Estimates, from a fitted model

Columns: ML-estimated elastic stiffness constant C12 [GPa]; ML-estimated melting point [kelvin]
Cu2AlFe is 120 1238
Fm-3m Ag0.8Cs0.2Br is 18.3 697
CdLiH3 is 22.4 579
DyNi2CO2 is 117 1634
Zr(TeO4)2 is 81 1508
Zr3Ge is 76 2024
KCl0.4Br0.6 is 7.0 969
LiClO3 is 15.8 498
GaMn5B2 is 82 1520
Na0.25Rb0.75CdF3 is 37.8 1141
PdAg2Br6 is 21.6 572
B1 CeC is 49.1 2218
Hg5SnMn3Ta2 is 70 1100
NdAgS2 is 53 1529
Si5Pd3 is 118 1193
In2TeO2 is 55 1391